| Compound | Symmetry | Theory | ε_elec from r2SCAN |
|---|---|---|---|
| Al7Be2Li2Si4As13 | R-3 | ML-r2SCAN meta-GGA | 9 |